Neural-network predictions for real and hypothetical materials:

amorphous neptunium-silicon-tellurium (48 at.% Np, 23 at.% Si and 29 at.% Te) by ML-r2SCAN+rVV10 (remark: a learned potential made the glass) -> energy of formation from the elements -0.53 eV/atom
amorphous arsenic-sulfur (55 at.% As and 45 at.% S) by ML-r2SCAN+rVV10 (remark: a learned potential made the glass) -> energy of formation from the elements -0.01 eV/atom
N2 Sc3 Si1(10-10) surface (P6<sub>3</sub>/mmc, hexagonal) by ML-DFT (r2SCAN) -> γ<sub>surf</sub> 1.37 J m-2
CoAl contact to diamond(001) by ML-r2SCAN with HSE06 band edges (remark: this method failed a lab check) -> n-type Schottky barrier height 4.28 eV